Estimates from a network trained on simulations for possibly hypothetical materials

With ML-r2SCAN+rVV10 and r2SCAN, we obtain for monoclinic Ag2Cs11Te2As3 in P2_1/c, monoclinic an electron polaron mass of 0.44 m_e.
With ML-DFT (r2SCAN), we obtain for rhombohedral C2H5N9O in R3, rhombohedral an electron polaron mass of 13.6 m_e.
With ML-r2SCAN+rVV10 and r2SCAN, we obtain for α-lithium amidoborane (LiBNH5) an electron polaron mass of 1.59 m_e.
Calculations on monoclinic La2SiO4Se in P2, monoclinic with ML-DFT (r2SCAN) yield an electron polaron mass of 6.5 m_e.
With ML-DFT (r2SCAN), we obtain for monoclinic barium zinc oxide Ba35ZnO36 in Cm, monoclinic an electron polaron mass of 1.50 m_e.
With ML-DFT (r2SCAN), we obtain for orthorhombic strontium zinc zirconium sulfide Sr2ZnZrS5 in Cmc2_1, orthorhombic an electron polaron mass of 1.14 m_e.
With ML-r2SCAN+rVV10 and r2SCAN, we obtain for tetragonal ordered ZnTe0.5S0.5 in I-42d, tetragonal an electron polaron mass of 0.158 m_e.
With ML-DFT (r2SCAN), we obtain for tetragonal cesium magnesium bromide Cs2MgBr4 in I4/mmm, tetragonal an electron polaron mass of 0.72 m_e.
Calculations on rhombohedral BeCN2 in R-3m, rhombohedral with ML-DFT (r2SCAN) yield an electron polaron mass of 1.16 m_e.
With ML-DFT (r2SCAN), we obtain for tetragonal potassium sodium samarium fluoride KNaSmF5 in P4/mmm, tetragonal an electron polaron mass of 1.91 m_e.
Calculations on trigonal W2Rh3Bi3Y2Se3O26 in P-31c, trigonal with ML-r2SCAN+U yield an electron polaron mass of 3.24 m_e.
Calculations on ZnGa2Se3S in P1 with ML-DFT (r2SCAN) yield an electron polaron mass of 0.195 m_e.
With ML-DFT (r2SCAN), we obtain for tetragonal Sr2OS in I-42d, tetragonal an electron polaron mass of 0.55 m_e.
Calculations on orthorhombic TaSr3Sb3O in Pnma, orthorhombic with ML-r2SCAN+rVV10 and r2SCAN yield an electron polaron mass of 0.86 m_e.
Calculations on orthorhombic calcium uranium selenide Ca2USe5 in Pnma, orthorhombic with ML-r2SCAN+rVV10 and r2SCAN yield an electron polaron mass of 3.07 m_e.
Calculations on tetragonal cesium sodium copper sulfide CsNa2CuS2 in I4/mmm, tetragonal with ML-r2SCAN+rVV10 and r2SCAN yield an electron polaron mass of 0.73 m_e.
Calculations on Sr10Mg3Zn2Si6Ge4S35 in P-421m with ML-DFT (r2SCAN) yield an electron polaron mass of 1.03 m_e.
Calculations on tetragonal LiNaKSbS4 in P4/mmm, tetragonal with ML-r2SCAN+rVV10 and r2SCAN yield an electron polaron mass of 1.35 m_e.
With ML-DFT (r2SCAN), we obtain for monoclinic aluminum niobium oxide AlNbO4 in P2/c, monoclinic an electron polaron mass of 3.97 m_e.
With ML-DFT (r2SCAN), we obtain for orthorhombic thallium radium fluoride Tl2RaF4 in Pnma, orthorhombic an electron polaron mass of 1.98 m_e.
With ML-DFT (r2SCAN), we obtain for triclinic AgHfLaSe3S2 in P1, triclinic an electron polaron mass of 0.92 m_e.
Calculations on Cs2KAuCl6 in I4/mmm with ML-r2SCAN+rVV10 and r2SCAN yield an electron polaron mass of 4.3 m_e.
With ML-DFT (r2SCAN), we obtain for CaZn2(BO3)2 in C2 an electron polaron mass of 0.80 m_e.
Calculations on C19H16N2O2 in P-1 with ML-DFT (r2SCAN) yield an electron polaron mass of 5.9 m_e.
Calculations on NaLaRh4O8 in F-43m with ML-DFT (r2SCAN) yield an electron polaron mass of 1.16 m_e.
Calculations on monoclinic zinc beryllium telluride ZnBe2Te3 in Cc, monoclinic with ML-r2SCAN+rVV10 and r2SCAN yield an electron polaron mass of 0.392 m_e.
Calculations on tetragonal Ca2LiHBr5Cl in P4/nmm, tetragonal with ML-r2SCAN+rVV10 and r2SCAN yield an electron polaron mass of 1.23 m_e.
Calculations on cubic intermetallic TaPtIn in F-43m, cubic with ML-DFT (r2SCAN) yield an electron polaron mass of 0.291 m_e.
With ML-r2SCAN+rVV10 and r2SCAN, we obtain for Hf5I3N5Cl2 in P1 an electron polaron mass of 1.56 m_e.
Calculations on Ag3VTe4 in P-43m with ML-r2SCAN+rVV10 and r2SCAN yield an electron polaron mass of 2.08 m_e.
Calculations on SrCa2Al2N4 in Cm with ML-DFT (r2SCAN) yield an electron polaron mass of 0.62 m_e.
Calculations on monoclinic InAlHfCaN4 in P2_1/c, monoclinic with ML-r2SCAN+rVV10 and r2SCAN yield an electron polaron mass of 0.46 m_e.